Neural-network predictions (not simulated directly)

triclinic LiCrHP2O7 (P-1); ML-r2SCAN+U; mean electron effective mass 10.1 m_e